Estimates, from a fitted model

# ML-estimated static relative permittivity; ML-estimated total thermal conductivity [W/(m K)]; ML-estimated bandgap [eV]; ML-estimated formation enthalpy [eV/at.]
Ca4CoSb3O10 is 11, 1.6, 2.55, -2.34
HoNbZrO6 is 24, 2.3, 4.17, -3.51
Pr0.6La1.4MnNiO6 is 20, 2.3, 1.47, -2.81
Pr2CaO4 is 26, 2.1, 4.72, -3.56
GdTaSeO6 is 17, 2.1, 4.43, -2.64
CsF3Tl2 is 16, 0.52, 4.20, -2.08
HfNb2CuO8 is 27, 2.0, 2.01, -2.77
NaTaSiO5 is 25, 2.7, 4.86, -2.97